* Sr2PtH2I2 [P-3m1]: ML-r2SCAN with spin–orbit coupling valence-band spin-splitting coefficient α 0.0000 eV Å